Approximate values: calculated results with some random noise added.

The binding energy E_b for neutral defects (positive if bound) for F replacing O neighboring N replacing O in HfSiO₄ (I4₁/amd), according to approximate DFT-HSE06, is about 3.86 eV.
For interstitial Sn (Snᵢ) diffusion in monoclinic ZrO₂ (P2₁/c, +4 charge state), approximate DFT-r2SCAN gives the upper bound for the barrier height of long-range 3-D migration as 2.7 eV.
Turning to the K impurity in Ni at T = 750 K, the approximate DFT-r2SCAN free energy of solute segregation to grain boundaries amounts to about -2.11 eV.
Method: approximate DFT-r2SCAN; property: upper bound for the barrier height of long-range 3-D migration; structure: interstitial Sn (Snᵢ) diffusion in rhombohedral YOF (R3̄m, +4 charge state) (remark: The r2SCAN search in the smaller supercell gave a path whose top lies 0.7 eV above this path's highest saddle in that same cell; In r2SCAN a form with the displaced host atom further from the guest, or the host further rearranged, lies up to 0.1 eV below the lowest compact form; In r2SCAN the search met a form with two or more host atoms on other elements' sites, 3.7 eV under the path's top; The r2SCAN search in 96 sites also met a path whose top is at only about 2.3 eV; The lowest form's or the saddle's largest moves, in the smaller cell and then in HSE06, add up to over 0.8 Å, so HSE06's value is less sure); value: 5.3 eV.
This section concerns the Al₀.₂₅Ga₀.₇₅As/GaAs(001) heterojunction, whose conduction band offset ΔE_c (positive if lower in GaAs) in approximate DFT-HSE06 is 0.1 eV.
[approximate r²SCAN (VASP, relaxed)] The ΔSBH for electrons for the In-for-Si substitution in layer 1 of a-Ti₀.₅₀Si₀.₅₀/Si interface sample 10 (site 1, NN: 1 Ti + 4 Si) is 0.06 eV.
System: La replacing Zr neighboring Mg replacing Zr in monoclinic ZrO₂ (P2₁/c); functional: approximate DFT-HSE06; metastable transition level ε(-2/-3) measured from the VBM: 2.4 eV.
In approximate DFT-r2SCAN, the partition energy in Al₀.₅Ga₀.₅As relative to GaAs associated with the S-on-As substitutional defect at the interface of Al₀.₅Ga₀.₅As on (001)-oriented GaAs (areal density 1.56 × 10¹⁴ cm⁻²) is about -0.3 eV.
Density functional theory with approximate DFT-r2SCAN puts the free energy of solute segregation to grain boundaries for the C impurity in Ag at T = 750 K at 0.0 eV.
For the p-type Schottky barrier height of MoSi₂(001) deposited on Cu₂CdSiTe₄(001) (remark: this method failed a lab check: a barrier's change between two metals on one substrate), approximate r²SCAN+rVV10 with HSE06 band edges yields about 0.6 eV.
For Be on Al's site next to a vacancy of Al in zinc-blende AlAs (F-43m) (remark: Be_Al–v_Al can rearrange into a lower defect), the transition level ε(-3/-4) measured from the VBM at the approximate DFT-HSE06 level of theory is 2.62 eV.
Entry for Hf on Zr's site next to Sc on Zr's site in monoclinic ZrO2 (P21/c): approximate DFT-HSE06 binding energy E_b for neutral defects (positive if bound) = -0.13 eV.
Here the ΔSBH for electrons for Sb for Si in plane 4 (site 6, with 4 Si as neighbours) at a contact of amorphous Ti0.50Si0.50 on Si, wide sample 6 is given by approximate HSE06+SOC as -0.3 eV.
In the case of interstitial Ar (Arᵢ) diffusion in rutile TiO₂ (P4₂/mnm, neutral) (remark: In r2SCAN a form with the displaced host atom further from the guest, or the host further rearranged, lies up to 0.3 eV below the lowest compact form), the upper bound for the barrier height of long-range 3-D migration from approximate DFT-r2SCAN is about 1.3 eV.
System: Ti₃Al(0001) on Th(110); functional: approximate r²SCAN+rVV10; ideal work of separation: about 2.72 J/m².
For a system consisting of Mg on Si's site next to N on O's site in α-quartz SiO2 (P3221) (remark: Mg_Si–N_O can rearrange into a lower defect), the approximate DFT-HSE06 transition level ε(+2/+1) measured from the VBM is about 1.90 eV.
Checked the approximate DFT-r2SCAN migration barrier in all three dimensions for interstitial Ga (Gaᵢ) diffusion in zinc blende BAs (F4̄3m, +1 charge state) (remark: r2SCAN's barrier changed by -0.38 eV from the smaller supercell to the larger, so it may not be converged in the cell's size; In r2SCAN a form with the displaced host atom further from the guest, or the host further rearranged, lies up to 0.8 eV below the lowest compact form; The lowest form's or the saddle's largest moves, in the smaller cell and then in HSE06, add up to over 0.8 Å, so HSE06's value is less sure) and got 1.10 eV.
